ML estimates for known or invented materials (not first-principles results):

Calculations on Se<sub>0.6</sub>In<sub>0.21</sub>Ge<sub>0.19</sub> glass with ML-r2SCAN+rVV10 (remark: a learned potential made the glass) yield an elastic modulus of 28 GPa.

Calculations on a Hf<sub>3</sub>AlN(001)/TmOI(001) junction with ML-r2SCAN+rVV10 (remark: this method failed a lab check) yield a work of separation W<sub>sep</sub> of 0.4 J m⁻².

Calculations on ML antimonene/Au(111) with ML-r2SCAN+rVV10 yield a W<sub>ad</sub> (unrelaxed) of 0.9 J m⁻².

Calculations on S<sub>0.82</sub>As<sub>0.18</sub> glass with ML-r2SCAN+D3 (remark: a learned potential made the glass) yield a predicted E<sub>g</sub> (without band tails) of 2.3 eV.

Calculations on Ba<sub>8</sub>Ti<sub>6</sub>O<sub>21</sub> (Pm) with ML-r2SCAN+U yield a m<sub>h</sub>* of 4 m₀.

Calculations on ZnCrY<sub>2</sub>C (P-6c2) with ML-r2SCAN meta-GGA yield a predicted energy gap of 0.0 eV.

With ML-r2SCAN+rVV10, we obtain for a neutral S vacancy (V<sub>S</sub>) in Cd<sub>4</sub>MgS<sub>5</sub> (R3m) (at the S-rich extreme) a formation energy E<sub>f</sub> of 2.8 eV.

With ML-r2SCAN with HSE06's shift, we obtain for amorphous Al74Si14Zr12 oxide (remark: a learned potential made the glass; this method failed a lab check) a predicted Tauc band gap of 5.7 eV.

With ML-r2SCAN meta-GGA, we obtain for the (103) surface of YPd5Ga2 (I4/mmm) a surface energy of 1.5 J m⁻².

Calculations on WSi-terminated W5Si3-type W<sub>5</sub>Si<sub>3</sub>(110) covered by Ni(001) with ML-r2SCAN+rVV10 (remark: this method failed a lab check) yield a work of separation W<sub>sep</sub> of 5.0 J m⁻².

With ML-r2SCAN meta-GGA, we obtain for MoMnAlC (P-3m1) a formation energy of -0.2 eV atom⁻¹.

Calculations on Cs<sub>3</sub>Ba<sub>10</sub>Si<sub>6</sub>Pd<sub>4</sub>Ru<sub>6</sub> (P4/mmm) with ML-r2SCAN meta-GGA yield a formation energy of -0.5 eV atom⁻¹.